All values below are estimates from a machine-learned model of what the named method would give, not calculations or measurements. Some random noise has been added.

Applied to the bromine–hafnium complex (Br_C–Hf_i) in zinc-blende SiC, ML-HSE06 gives the pairing energy (energy cost of separating the pair) for neutral defects as 0.2 eV.
With exchange and correlation described by ML-HSE06, the association energy (isolated defects minus complex) for neutral pair from neutral constituents for an iron–cobalt defect pair (Fe$_\text{i}$–Co$_\text{i}$) in diamond cubic Si (No. 227) is about 1.5 eV.
For reference, the ML-HSE06 E_b for neutral defects (> 0 is attractive) for a pair made of a Ga substitutional and a vanadium substitutional in diamond cubic Si (#227) is 0.9 eV.
The ML-r2SCAN number for the interfacial dopant segregation energy of carbon occupying one Si site at an interface site in the NiAl/Si(110) stack (remark: an idealized interface) is about -1.0 eV.
In the ML-r2SCAN description of a single chromium interstitial at the junction of Au and Si(110) (remark: an idealized interface), the bulk-to-interface transfer energy (dopant energy at the best interface site minus that in the semiconductor) is about -1.3 eV.
When a layer of Ba(110) on a substrate of MgO(001) with 10.4 atoms/nm² of nitrogen sandwiched between them (remark: not checked against measurements) is treated with ML-r2SCAN, the interfacial work of separation (both surfaces relaxed, impurity retained by the one that binds it more strongly) is 0.0 J/m2.
